- Pd12Ga3As [P4/mmm]: ML-DFT (r2SCAN) max. plasma freq. 3.44 eV
- TiTa8Mo2 [#12]: ML-DFT (r2SCAN) max. plasma freq. 5.52 eV
- Lu5Ge3 [C2/m]: ML-DFT (r2SCAN) max. plasma freq. 2.10 eV
- La4Mg5Sc4In5Pd [#123]: ML-DFT (r2SCAN) max. plasma freq. 2.33 eV